Machine-learning estimates for known or invented materials (not simulated directly)

Cr₂Sr₂CaO₈ (C2, No. 5) / ML-DFT-HSE06 / high-frequency relative permittivity 3.65
GaBe₂LiO₄ (I4̄2m, No. 121) / ML-DFT-r2SCAN / ion-clamped dielectric constant (r²SCAN) 3.16
PdCeSb (F4̄3m, No. 216) / ML-r2SCAN+rVV10 and HSE06 / high-frequency relative permittivity 15.3
ZnBa₃Sb₂O₉ (P3̄m1, No. 164) / ML-DFT-r2SCAN / high-frequency relative permittivity 4.51
Mo₄BiGa₃La₄O₂₄ (P2₁/c, No. 14) / ML-DFT-r2SCAN / high-frequency relative permittivity 4.35
CsSb₂ (C2/m, No. 12) / ML-DFT-HSE06 / high-frequency relative permittivity 7.50
Sc₂MgO₄ (Fd3̄m, No. 227) / ML-r2SCANh / high-frequency relative permittivity 3.55
SO₃ (Pnna, No. 52) / ML-DFT-HSE06 / high-frequency relative permittivity 2.37
Ga₃In₅Zn₅Al₂Te₅Se₁₅ (I4₁/a, No. 88) / ML-r2SCAN and r2SCAN+rVV10 / high-frequency relative permittivity 7.04
AlGaNiTe₄ (P4/nbm, No. 125) / ML-DFT-r2SCAN / ion-clamped dielectric constant (r²SCAN) 10.0
ZrPbF₆ (C2/m, No. 12) / ML-DFT-HSE06 / high-frequency relative permittivity 2.52
Ga₃LuY₂La₂O₁₂ (P3, No. 143) / ML-DFT-r2SCAN / ion-clamped dielectric constant (r²SCAN) 4.33
BaAlBO₃F₂ (P6₃/m, No. 176) / ML-DFT-r2SCAN / high-frequency relative permittivity 2.66
GeGa2S4 (I-4) / ML-r2SCAN and HSE06 / high-frequency relative permittivity 6.27
La₂O₆S (C2/c, No. 15) / ML-DFT-r2SCAN / high-frequency relative permittivity 3.58
Nb₃LaCa₆Te₃O₂₄ (P1, No. 1) / ML-DFT-r2SCAN / ion-clamped dielectric constant (r²SCAN) 4.10